Crystal & Symmetry & Method & Result \\
\hline
AcCe$_{2}$K$_{3}$S$_{6}$ & C2/m, #12 & ML-r2SCAN and r2SCAN+rVV10 & ε$_{∞}$ 4.2 \\
CoPaTe$_{2}$ & R3m, #160 & ML-hybrid DFT (HSE06) & ε$_{∞}$ 15 \\
TlGeRuO6 & P-31c & ML-hybrid DFT (HSE06) & ε$_{∞}$ 6.5 \\
BeGa2O4 & Cmc21 & ML-hybrid DFT (HSE06) & ε$_{∞}$ 3.3 \\
CaO$_{6}$Pt$_{3}$ & C2/m, #12 & ML-DFT (r2SCAN) & ε$_{∞}$ 7.0 \\
Al$_{3}$As$_{3}$BeTe & Pmn2$_{1}$, #31 & ML-HSEsol & ε$_{∞}$ 8 \\
AsNa$_{2}$Te$_{3}$ & P2$_{1}$/c, #14 & ML-hybrid DFT (HSE06) & ε$_{∞}$ 8.0 \\
Ga$_{4}$MgSe$_{7}$ & C2/c, #15 & ML-DFT (r2SCAN) & ε$_{elec}$ from r2SCAN 6.4 \\
Al15WO24 & R32 & ML-DFT (r2SCAN) & ε$_{∞}$ 3.3 \\
La6WO12 & P-42m & ML-DFT (r2SCAN) & ε$_{∞}$ 4.3 \\
Ba$_{2}$Cu$_{2}$O$_{11}$Sc$_{2}$Ti$_{2}$ & Pmc2$_{1}$, #26 & ML-HSE06, on the structure from r2SCAN+U & ε$_{∞}$ 4.6 \\
CsFeO$_{2}$ & P2$_{1}$3, #198 & ML-DFT (r2SCAN) & ε$_{∞}$ 3.9 \\
Rb6Ag2Te9MoO25 & R3m & ML-r2SCANh & ε$_{∞}$ 3.5 \\
Ga$_{2}$Te$_{5}$ & I4/m, #87 & ML-r2SCAN and r2SCAN+rVV10 & ε$_{∞}$ 13 \\
MgSb$_{2}$Sr$_{2}$ & Cmc2$_{1}$, #36 & ML-DFT (r2SCAN) & ε$_{∞}$ 8 \\
AsIn$_{3}$Se$_{4}$Zn & C222$_{1}$, #20 & ML-DFT (r2SCAN) & ε$_{∞}$ 7.6 \\